These calculated values have been blurred a little, so none is exact.

As for interstitial Cu at the Si0.5Ge0.5/Si(110) interface (areal density 0.6 × 10¹⁴ cm⁻²) (remark: the alloy is an ordered stand-in), the interface segregation energy E_seg with respect to bulk Si with approximate r²SCAN comes out at 0.0 eV.
Approximate HSE predicts the segregation energy from bulk Al0.5Ga0.5As for F_i at the Al0.5Ga0.5As/GaAs(001) heterointerface (areal density 1.56 × 10¹⁴ cm⁻²) to be -0.04 eV.
Here the segregation energy from bulk InP for sulfur sitting on arsenic or phosphorus sites where the In0.5Ga0.5As layer meets the underlying InP(001) (areal density 1.43 × 10¹⁴ cm⁻²) is given by approximate r²SCAN as -0.02 eV.
Estimated interface segregation energy E_seg with respect to bulk Ge for a substitutional N impurity (Ge or Si site) at the Ge-on-Si(110) interface (areal density 1.59 × 10¹⁴ cm⁻²) (remark: another sort of site lies lower) (approximate r²SCAN): about -0.59 eV.
Evaluating the segregation energy from bulk Si0.25Ge0.75 for interstitial Li at the Ge/Si0.25Ge0.75(001) interface (areal density 1.59 × 10¹⁴ cm⁻²) (remark: the alloy is an ordered stand-in) with approximate HSE gives 0.1 eV.
For a substitutional Be impurity (Ge or Si site) at the Ge-on-Si(001) interface (areal density 1.69 × 10¹⁴ cm⁻²), the approximate r²SCAN interface segregation energy E_seg with respect to bulk Ge is about 0.19 eV.
Within the approximate r²SCAN approximation, the segregation energy from bulk GaSb for N substituting for Sb at the InAs/GaSb(001) heterointerface (areal density 0.66 × 10¹⁴ cm⁻²) takes the value -0.4 eV.
In this work, the segregation energy from bulk In0.5Ga0.5As for an interfacial Si impurity occupying the Al, Ga or In site in the In0.5Al0.5As-on-In0.5Ga0.5As(001) heterostructure (areal density 1.44 × 10¹⁴ cm⁻²) at the approximate HSE level is about 0.08 eV.
Checked the approximate r²SCAN segregation energy from bulk GaN for Cu as an interstitial at the interface of Al0.25Ga0.75N on GaN(0001) (0.95×10¹⁴ per cm²) and got about -0.05 eV.
For oxygen sitting on arsenic or phosphorus sites where the In0.5Ga0.5P layer meets the underlying GaAs(001) (areal density 0.78 × 10¹⁴ cm⁻²), we find the approximate r²SCAN segregation energy from bulk In0.5Ga0.5P to be about -0.1 eV.
Result for Bi in place of As or P at the interface of In0.5Ga0.5P on GaAs(001) (1.56×10¹⁴ per cm²), approximate HSE level, segregation energy from bulk GaAs: about 0.0 eV.
Here the interface segregation energy E_seg with respect to bulk Si for an interfacial Te_Ge or Te_Si defect in the Si0.75Ge0.25/Si(001) heterostructure (areal density 1.69 × 10¹⁴ cm⁻²) (remark: the alloy is an ordered stand-in) is given by approximate HSE as about -0.04 eV.
For Ga in place of Ge or Si at the interface of Ge on Si(111) (1.95×10¹⁴ per cm²), we find the approximate r²SCAN interface segregation energy E_seg with respect to bulk Ge to be about 0.03 eV.
The approximate r²SCAN functional places the interface segregation energy E_seg with respect to bulk Ge for interstitial O at the Si0.5Ge0.5/Ge(001) interface (areal density 0.78 × 10¹⁴ cm⁻²) (remark: the alloy is an ordered stand-in) at about -1.85 eV.
The approximate r²SCAN segregation energy from bulk InAs for H as an interstitial at the interface of InAs on GaSb(001) (1.33×10¹⁴ per cm²) is about -0.11 eV.
In approximate HSE, the segregation energy from bulk GaAs associated with germanium sitting on aluminum or gallium sites where the Al0.5Ga0.5As layer meets the underlying GaAs(001) (areal density 1.56 × 10¹⁴ cm⁻²) is about -0.03 eV.
For the segregation energy from bulk GaAs of scandium sitting on aluminum or gallium sites where the Al0.25Ga0.75As layer meets the underlying GaAs(001) (areal density 1.56 × 10¹⁴ cm⁻²), approximate r²SCAN yields -0.03 eV.
Density functional theory with approximate r²SCAN puts the interface segregation energy E_seg with respect to bulk Si for F as an interstitial at the interface of Si0.75Ge0.25 on Si(110) (1.19×10¹⁴ per cm²) (remark: the alloy is an ordered stand-in) at about -0.07 eV.
